{"formula": "tetragonal AuBa₄Ni₆Rh₈Sn", "sg": "I4/mmm, #139", "xc": "ML-r2SCAN", "ΔEf [eV atom⁻¹]": -0.18}